Neither calculated nor measured, every value below is a machine-learned model's estimate of what the named method would find. Some random noise has been added.

ML-estimated HSE06 puts the pair binding energy for substitutional W on the Si site as a nearest neighbour of Br substituting for Si in SiGe, ordered as zinc blende (the real alloy is random) (remark: all defects neutral) at 1.7 eV.
The segregation energy (dopant energy at the best interface site minus that inside the semiconductor) for the Cu_i defect at the Gd (hcp)/Si(001) interface (remark: an idealized interface), according to ML-estimated r2SCAN, is about -0.81 eV.
For the pair dissociation energy (energy needed to split the neutral pair into isolated neutral defects) for SiGe containing P substituting for Si and substitutional C on the Ge site as nearest neighbours, the ML-estimated HSE06 value is -0.4 eV.
Applied to TiO2(110) (rutile structure) coated with Rh(111), with 1/2 ML of S at the boundary (remark: not checked against measurements), ML-estimated r2SCAN gives the relaxed separation work (lower of the values for leaving the impurity on the film or on the substrate) as 0.1 J/m².
According to ML-estimated HSE06, the binding energy (neutral pair relative to its separate neutral parts, positive if bound) for the nearest-neighbour configuration of an interstitial O atom and Cl occupying one Si site in silicon equals 2.0 eV.
The short answer is that the ML-estimated r2SCAN interfacial segregation energy (energy at the preferred interface site, taking the semiconductor interior as zero) for one Ni atom in an interstitial position at the Si(111) face beneath a layer of LaIr5 (remark: an idealized interface) is -1.5 eV.
For the neutral complex binding energy of the C_Al substitutional defect and the Ti_Al substitutional defect in adjacent positions in the AlN (P63mc) lattice, ML-estimated HSE06 yields 1.8 eV.
